Neural-network predictions for possibly hypothetical materials (not first-principles results)

We ran ML-r²SCAN+rVV10 on the (103) surface of Ga4InLiSe8 (P-42m) (from the bulk band edges) and found that its valence band maximum below the vacuum level is 6.13 eV.
When CoSi2 (111)/single-layer SnS2 is calculated with ML-r²SCAN+rVV10 with HSE06 band edges (remark: this method failed a lab check), the n-type Schottky barrier is 0.15 eV.
We ran ML-HSE06 on a N-on-Sc antisite in AlSc3N4 (P-43m) (remark: further charges may be stable) and found that its acceptor ionization energy (0/1-) is 2.31 eV.
We ran ML-r²SCAN+rVV10 with HSE06 band edges on a Fe dopant on a Cu site in TaCu3Te4 (P-43m) (remark: further charges may be stable) and found that its acceptor ionization energy (0/1-) is 1.27 eV.